Formula, Symmetry, Method, Result
Cs₂RbYBr₆, P2₁/c, ML-r²SCAN+rVV10 shifted to the HSE06 gap, onset of direct absorption at 1 per μm 5.9 eV
Bi₆ReO₁₂, R3̄, ML-DFT-r2SCAN, Debye temperature of the mean phonon frequency 515 K